Zr2Sn3SbIr2Ru4 [Fm-3m]; ML-r2SCAN; ratio of absorption cross-section to particle volume for a small sphere suspended in water at wavelengths of 700 to 1350 nm: 3.12 μm²/μm³
Hf3Zr9Nb12Zn4Sb8 [Cmm2]; ML-r2SCAN; ratio of absorption cross-section to particle volume for a small sphere suspended in water at wavelengths of 700 to 1350 nm: 4.87 μm²/μm³
Ca3SiC [Cmcm]; ML-r2SCAN; ratio of absorption cross-section to particle volume for a small sphere suspended in water at wavelengths of 700 to 1350 nm: 8.47 μm²/μm³
MgZrRh2 [P4/mmm]; ML-r2SCAN; ratio of absorption cross-section to particle volume for a small sphere suspended in water at wavelengths of 700 to 1350 nm: 5.14 μm²/μm³
Sc6Pd2Au [P-31m]; ML-r2SCAN; ratio of absorption cross-section to particle volume for a small sphere suspended in water at wavelengths of 700 to 1350 nm: 5.61 μm²/μm³
Sr3Pt4Al4 [C2/m]; ML-r2SCAN; ratio of absorption cross-section to particle volume for a small sphere suspended in water at wavelengths of 700 to 1350 nm: 5.67 μm²/μm³
CrSiS2F [P4/mmm]; ML-r2SCAN; ratio of absorption cross-section to particle volume for a small sphere suspended in water at wavelengths of 700 to 1350 nm: 12.1 μm²/μm³
LaRe4Ge2 [Pnnm]; ML-r2SCAN; ratio of absorption cross-section to particle volume for a small sphere suspended in water at wavelengths of 700 to 1350 nm: 3.64 μm²/μm³
Ag2HfS2 [P-3]; ML-r2SCAN; ratio of absorption cross-section to particle volume for a small sphere suspended in water at wavelengths of 700 to 1350 nm: 12.4 μm²/μm³
La3Ir2Zn9 [Immm]; ML-r2SCAN; ratio of absorption cross-section to particle volume for a small sphere suspended in water at wavelengths of 700 to 1350 nm: 4.67 μm²/μm³
SrPd4P2 [R-3m]; ML-r2SCAN; ratio of absorption cross-section to particle volume for a small sphere suspended in water at wavelengths of 700 to 1350 nm: 5.96 μm²/μm³
HgSnBi2 [P4/mmm]; ML-r2SCAN+rVV10; ratio of absorption cross-section to particle volume for a small sphere suspended in water at wavelengths of 700 to 1350 nm: 2.12 μm²/μm³